Task: estimate the ML-r2SCAN result for the (01-11) surface of Y3MgRh8 (space group R3m).
Answer: r²SCAN adsorption energy of F -2.3 eV

Q: What does ML-r2SCAN give for amorphous In36Sn13Se51 (remark: a learned potential made the glass)?
A: The dielectric constant κ (static) is 26.